A fitted model's guesses for materials that may not exist (not calculations)

an In₀.₃₁₂₅Ga₀.₆₈₇₅As₀.₇₅Sb₀.₂₅/InP heterostructure on GaAs(001) was studied in ML-HSE06 + SOC (remark: this method failed a lab check), where its valence band offset of In₀.₃₁₂₅Ga₀.₆₈₇₅As₀.₇₅Sb₀.₂₅ with respect to InP equals 0.81 eV.